Values estimated by a neural network for real and hypothetical materials (not simulated directly):

ML-DFT (r2SCAN) gives rhombohedral AuPt7Sn8Mn2 [#160] a single-crystal elastic constant C12 of 104 GPa.
ML-r2SCAN+rVV10 predicts that rhombohedral Ag4GeSb3Si8 [#166] has a reflectivity at 650 nm of 47.1 %.
ML-DFT (r2SCAN) gives LiGe4Se4S4 [Pm-3m] a cohesive energy per atom of 3.34 eV/atom.
ML-DFT (r2SCAN) gives tetragonal SnPt5 [#123] an ωp,max of 5.16 eV.